Surrogate-model predictions

1. HfO2 (Pca21), substitutional Zr on the Hf site and an extra Ni atom between lattice sites side by side: ML-estimated HSE06 (remark: shallow levels aren't counted) ε(+3/+2) − E_V 1.1 eV
2. 4H-SiC (P63mc), Au in place of one Si atom paired with a Cl_C substitution: ML-estimated HSE06 Fermi-level-dependent binding energy at the conduction band's bottom 2.78 eV